| Crystal | Symmetry | System | Method | Remark | Result |
|---|---|---|---|---|---|
| AgLaSe2 | R-3m | - | ML-r2SCANh | - | E_form -1.50 eV per atom |
| SiCo | P-6m2 | (11-23)-oriented surface | ML-DFT-r2SCAN | - | work function Φ 4.70 eV |
| cubic La(100)/CdTe(110) | - | - | ML-r2SCAN+rVV10 with HSE06 band edges | this method failed a lab check | electron injection barrier 0.09 eV |
| glassy Sr43Te31Se26 | - | - | ML-r2SCAN with HSE06's shift | a learned potential made the glass; this method failed a lab check | predicted band gap energy by the Tauc method 2.19 eV |